Ga₂AsSb/Al₀.₆Zn₀.₄O₁.₃ interface
functional: ML-r2SCAN with hybrid band edges
remark: a learned potential made the glass; this method failed a lab check
electron barrier: 1.47 eV